| compound | theory | remark | E_c − E_F at the interface [eV] |
|---|---|---|---|
| ErAu2 on a 4H-SiC(0001) substrate | ML-r2SCAN with HSE06 band edges | this method failed a lab check; 4f levels left out | 1.49 |
| VPd3 on a β-Ga2O3(010) substrate | ML-r2SCAN with HSE06 band edges | this method failed a lab check | 0.48 |
| LaIr5 on diamond(110) | ML-r2SCAN with HSE06 band edges | this method failed a lab check | 4.09 |
| ZrGa2 on a Ga2AsSb(001) substrate | ML-r2SCAN with HSE06 band edges | this method failed a lab check | 0.05 |
| MgEr on AlP(001) | ML-r2SCAN with HSE06 band edges | this method failed a lab check; 4f levels left out | 0.24 |
| Ta2Si on O-terminated diamond(110) | ML-r2SCAN with HSE06 band edges | this method failed a lab check | 3.17 |
| ZrTe3 on a c-BN(110) substrate | ML-r2SCAN with HSE06 band edges | this method failed a lab check | 2.63 |
| BaSi6 on a 4H-SiC(000-1) substrate | ML-r2SCAN with HSE06 band edges | this method failed a lab check | 1.56 |
| TiCr2 on a ZnO(000-1) substrate | ML-r2SCAN with HSE06 band edges | this method failed a lab check | 0.18 |
| HfOs on a GaAs(110) substrate | ML-r2SCAN with HSE06 band edges | this method failed a lab check | 0.43 |
| Au2Pb on GaAs(001) | ML-r2SCAN with HSE06 band edges | this method failed a lab check | 0.81 |
| Pd3Sn on an AlN(0001) substrate | ML-r2SCAN with HSE06 band edges | this method failed a lab check | 2.64 |